# Approximate values from a learned model for possibly hypothetical materials

* hafnium selenide (HfSe) [P4/nmm]: ML-optB86b-vdW heat of formation -1.12 eV per atom
* strontium magnesium palladium oxide (Sr3MgPdO6) [R-3c]: ML-HSE06 hybrid DFT optical permittivity ε_opt 4.14
* intermetallic ScRh6Zn6 [Pmmm]: ML-r2SCAN meta-GGA intraband plasma frequency 4.49 eV
* (110)-oriented Hf2ZrTi2Co5Ni5Al5 surface [P4mm]: ML-r2SCAN meta-GGA E_vac − EF 4.35 eV